Estimated by a model fitted to DFT

monoclinic HfO2 [P21/c], La on Hf's site next to interstitial N | ML-estimated HSE06 | E_b ((La_{Hf}-N_{i})^{+2} from La_{Hf}^{-1} + N_{i}^{+3}, isolated defects minus complex) 1.22 eV
θ-alumina, defect pair of arsenic at the aluminum position and nitrogen at the oxygen position | estimated HSE06 (remark: shallow levels aren't counted) | (-1/0) CTL above the VBM 4.39 eV